ML estimates for materials that may not exist (not calculations).

ML-r²SCAN+rVV10 with HSE06 band edges predicts that the calcium fluoride (111) (Fm-3m)/KCO2(10-14) (R-3m) heterojunction has a conduction band discontinuity ΔEc (positive if higher in CaF2) of 1.50 eV.
ML-r2SCAN meta-GGA gives K7U3Ti3GaO20 (P21/m) a maximum phonon frequency of 908 1/cm.
ML-r2SCAN meta-GGA gives VGaSi (Pnma) an average interband ε₂ between 800 and 2500 nm of 28.0.
ML-r²SCAN+U predicts that Ra2USiO6 (Cc) has a splitting between the lowest CB and the next like-spin CB of 0.04 eV.
ML-r2SCAN meta-GGA gives Sc3YV8 (P1) a DOS at the Fermi level of 1.21 per eV per atom.
ML-r2SCAN meta-GGA predicts that Sr2Ca4PaNb2Rh3S18 (P21/c) has a net spin moment of 0.000 Bohr magnetons per atom.
ML-r2SCAN meta-GGA predicts that Al2(SeO3)3 (aluminum selenite) (P63/m) (temperature: 300 K) has a lattice thermal conductivity along the c axis of 10.6 W/mK.
ML-r2SCAN meta-GGA predicts that MgPt2Al2 (Ama2) has an E_coh per atom of 5.01 eV per atom.
ML-r2SCAN meta-GGA gives Sr3Zr4Sn4 (I-43m) a total DOS at the Fermi energy calculated with SOC of 0.471 per eV per atom.
ML-r2SCAN meta-GGA gives Sc2AlGa4FeRh2 (P6/mmm) a 13 component of the elastic stiffness tensor in Voigt notation of 75 GPa.
ML-r2SCAN meta-GGA gives Zr6TiBi (P4/mmm) a 66 component of the elastic stiffness tensor in Voigt notation of 46.1 GPa.
ML-HSE06 hybrid DFT predicts that Cd2Sb2O4IBr (Pm) has an estimated minimum direct band gap of 2.87 eV.
ML-r2SCAN meta-GGA predicts that LiCu2PS4 (Pmn21) has an optical birefringence of 0.093.
ML-r2SCAN meta-GGA gives CaTl2PdF6 (P21/c) a 66 component of the elastic stiffness tensor in Voigt notation of 18.2 GPa.
ML-r2SCAN meta-GGA predicts that Gd2NBr3 (Pbcn) has an inverse volume compressibility of 39 GPa.
ML-r²SCAN+rVV10 gives LiYTeSe (R3m) a ΔE to next CB of 2.15 eV.